Approximate values: calculated results with some random noise added.

According to approximate r2SCAN+rVV10 with HSE06 band edges, the conduction band discontinuity ΔE_c (positive if higher in Bi₂Te₃) for R-3m Bi2Te3(0001) on F-43m GaN(110) equals -1.9 eV.
Approximate HSE puts the 3D migration barrier for Ti migration by the interstitial mechanism in Y2O3 (Ia-3, bixbyite, charge +4) (remark: r2SCAN's barrier changed by -0.51 eV from the smaller supercell to the larger, so it may not be converged in the cell's size) at about 2.21 eV.
The predicted energy of an interstitial at the interface relative to the main interface site for an interstitial copper atom at the interface of In₀.₂₅Ga₀.₇₅N grown on (0001)-oriented GaN (sheet concentration of 2.85×10¹⁴ atoms/cm²), using approximate HSE, is about 0.01 eV.
Note that the approximate r2SCAN+rVV10 with HSE06 band edges conduction band discontinuity ΔE_c (positive if higher in GeSe) for the GeSe(100)/ZnWO₄(010) heterojunction is -0.20 eV.
Approximate HSE predicts the metastable (0/+) donor level above the valence band for a phosphorus-for-silicon substitution in α-quartz silicon dioxide (P3₂21, #154) to be about 5.95 eV.
Method: approximate r²SCAN; property: barrier to migration along the (0 0 1) plane; structure: Cl migration by the vacancy mechanism in BeO (P63mc, wurtzite, on O's site, paired with a vacancy of O, charge +3) (remark: The guest and the vacancy have formal charges of one sign, so they may repel, and be kept together only by the definition); value: about 2.20 eV.
Checked the approximate r²SCAN highest solute-jump saddle-point energy E_sp for diffusion of the C_Si-V_Si complex in Si (silicon) (Fd-3m, #227, diamond-cubic, singly negative, unpaired electrons: 1) and got about 2.46 eV.
For reference, the approximate dielectric-dependent hybrid + SOC conduction band discontinuity ΔE_c (positive if higher in β-Al₀.₅In₀.₂₅Ga₁.₂₅O₃) for β-Ga2O3/β-Al0.5In0.25Ga1.25O3 on β-Ga2O3(001) is 0.0 eV.
Applied to Te substituting for Ge or Si at the Si₀.₅Ge₀.₅/Si(110) heterointerface (sheet concentration of 1.19×10¹⁴ atoms/cm²) (remark: the alloy is an ordered stand-in), approximate r²SCAN gives the energy on the substitutional site in the fifth atomic layer of Si relative to the main interface site as 0.05 eV.
